Estimated by a model fitted to DFT

Q: What does ML-estimated r2SCAN+rVV10 give for Bi(0001) on Ta2O5(100) (B-type pentoxide structure) (remark: this method failed a lab check: a work of adhesion's change between two substrates)?
A: The work of separation is 0.33 J/m².

Q: What does ML-estimated r2SCAN+rVV10 give for AlGaN₂ (110) [Pmc2₁] [wurtzite (10-10)] on top of SnF₃ (111) [Fm-3m]?
A: The work of separation is 1.59 J/m².

Q: What does ML-estimated r2SCAN+rVV10 give for HoRh (100) [Pm-3m] on top of Fe₂B (001) [I4/mcm]?
A: The work of separation is 4.44 J/m².

Q: What does ML-estimated r2SCAN+rVV10 give for Ni₃Ge (111) [Pm-3m] on top of Pd₁₃Te₃ (111) [Fd-3m]?
A: The work of separation is 3.19 J/m².

Q: What does ML-estimated r2SCAN+rVV10 give for CoSn₂ (101) [I4/mcm] on top of TaN (100) [Fm-3m]?
A: The work of separation is 1.68 J/m².

Task: estimate the ML-estimated r2SCAN+rVV10 result for BP (110) [F-43m] on top of CaMgC₂O₆ (10-11) [R-3].
Answer: work of separation 0.37 J/m²

Task: estimate the ML-estimated r2SCAN+rVV10 result for BaO₂ (001) [I4/mmm] on top of SnTe (110) [Fm-3m].
Answer: work of separation 0.37 J/m²

Task: estimate the ML-estimated r2SCAN+rVV10 result for Ti (0001) [P6₃/mmc] on top of SrZnF₄ (101) [I4₁/a] (remark: this method failed a lab check: work of separation).
Answer: work of separation 2.48 J/m²

Task: estimate the ML-estimated r2SCAN+rVV10 result for NbAs (001) [I4₁md] on top of TaMoN (001) [P4/nmm].
Answer: work of separation 3.01 J/m²

Task: estimate the ML-estimated r2SCAN+rVV10 result for Fd-3m LaPt2(110) on Cc Cu2SnS3(010) (remark: this method failed a lab check: work of separation).
Answer: work of separation 2.37 J/m²

Q: What does ML-estimated r2SCAN+rVV10 give for Cmcm ScSi(111) on P42/mnm MgF2(100) (remark: this method failed a lab check: work of separation)?
A: The work of separation is 0.66 J/m².

Q: What does ML-estimated r2SCAN+rVV10 give for ZrN (100) [Fm-3m] on top of LaMg (110) [Pm-3m]?
A: The work of separation is 1.91 J/m².

Q: What does ML-estimated r2SCAN+rVV10 give for LaRh (001) [Cmcm] on top of PbI₂ (0001) [P6₃mc] [4H polytype] (remark: this method failed a lab check: work of separation)?
A: The work of separation is 0.92 J/m².

Q: What does ML-estimated r2SCAN+rVV10 give for a film of Ir (111) on Sr-ended cubic perovskite-structured SrVO₃ (001) (remark: this method has passed no lab check, and failed one on pairs that react)?
A: The work of separation is 1.5 J/m².

Task: estimate the ML-estimated r2SCAN+rVV10 result for BaNbO₃ (111) [Pm-3m] on top of MoB₂ (10-14) [R-3m].
Answer: work of separation 2.36 J/m²

Q: What does ML-estimated r2SCAN+rVV10 give for TiRu (110) [Pm-3m] on top of YPtSb (100) [F-43m] (remark: this method failed a lab check: work of separation)?
A: The work of separation is 2.44 J/m².

Task: estimate the ML-estimated r2SCAN+rVV10 result for KAs (001) [P2₁2₁2₁] on top of SnTe (110) [Fm-3m].
Answer: work of separation 0.55 J/m²

Task: estimate the ML-estimated r2SCAN+rVV10 result for TbHg (111) [Pm-3m] on top of Pt₂Si₃ (0001) [P6₃/mmc].
Answer: work of separation 2.94 J/m²

Q: What does ML-estimated r2SCAN+rVV10 give for Pm (0001) [P6₃/mmc] on top of Cr₅B₃ (001) [I4/mcm]?
A: The work of separation is 3.72 J/m².

Task: estimate the ML-estimated r2SCAN+rVV10 result for TaAs (103) [I4₁md] on top of ZrW₂ (110) [Fd-3m].
Answer: work of separation 3.65 J/m²

Task: estimate the ML-estimated r2SCAN+rVV10 result for Cd (10-10) [P6₃/mmc] on top of RuAl₂ (111) [Fddd] (remark: this method failed a lab check: work of separation).
Answer: work of separation 1.93 J/m²

Task: estimate the ML-estimated r2SCAN+rVV10 result for Os (10-11) [P6₃/mmc] on top of ScSb (100) [Fm-3m].
Answer: work of separation 2.9 J/m²

Q: What does ML-estimated r2SCAN+rVV10 give for Ibam V6Si5(010) on I4/mmm In(001)?
A: The work of separation is 2.18 J/m².

Task: estimate the ML-estimated r2SCAN+rVV10 result for C2/m Ni3Sn4(100) on P-3m1 PdTe2(0001).
Answer: work of separation 1.72 J/m²

Task: estimate the ML-estimated r2SCAN+rVV10 result for CoSi₂ (111) [Fm-3m] on top of BaMg₂P₂ (0001) [P-3m1] (remark: this method failed a lab check: work of separation).
Answer: work of separation 1.37 J/m²

Task: estimate the ML-estimated r2SCAN+rVV10 result for WSi₂ (110) [I4/mmm] on top of Ti₂InN (0001) [P6₃/mmc].
Answer: work of separation 4.91 J/m²

Task: estimate the ML-estimated r2SCAN+rVV10 result for TiIr₃ (100) [Pm-3m] on top of ZnGa₂O₄ (100) [Fd-3m] (remark: this method failed a lab check: work of separation).
Answer: work of separation 2.81 J/m²

Q: What does ML-estimated r2SCAN+rVV10 give for La(111) on LaB6(111) (calcium hexaboride structure) (remark: this method has passed no lab check, and failed one on pairs that react)?
A: The work of separation is 1.92 J/m².

Q: What does ML-estimated r2SCAN+rVV10 give for Ac₂O₃ (0001) [P-3m1] on top of AgYTe₂ (101) [P-42₁m]?
A: The work of separation is 1.16 J/m².

Q: What does ML-estimated r2SCAN+rVV10 give for a film of Sn (100) on rock salt-structured CaO (110) (remark: this method failed a lab check: a work of adhesion's change between two substrates)?
A: The work of separation is 1.13 J/m².

Q: What does ML-estimated r2SCAN+rVV10 give for ScS (100) [Fm-3m] on top of Nb₃Sn (100) [Pm-3n]?
A: The work of separation is 1.95 J/m².

Task: estimate the ML-estimated r2SCAN+rVV10 result for I-43d Y2C3(110) on I4/mmm Pr2O2Te(103) (remark: this method failed a lab check: work of separation).
Answer: work of separation 1.38 J/m²